Estimates, from a fitted model

# ML-estimated mean atomic volume [Å³]; ML-estimated melting temperature [kelvin]
KMo2O6 15.24, 1000
CaRh₂(Ta₂O₇)₂ 11.45, 1900
RbLaSe₁.₆S₀.₄ 33.0, 1600
Rb₂INO₃ 23.1, 690
Dy₂Sn₅C₈ 15.87, 1600
Sr₂H₆C₄O₄Cl 11.49, 790
rhombohedral Rb₂Re₂S₅ (No. 167) 26.3, 1100
Gd₃Pt₅ 19.32, 2100
K₂Cd(SO₃)₂ 15.63, 970
Na₂Ge₃HN₃O₃ 12.71, 1300
SrCuPF 16.90, 1400
NaCeTe2H2O5F 14.09, 980
CdH₈O₄Cl₂ 11.14, 570
SnSe₂O₆F₂ 15.01, 640
LiGd₂H₂C₈O₁₄ 11.51, 870
BaAl₂Ti₂O₈ 14.95, 1800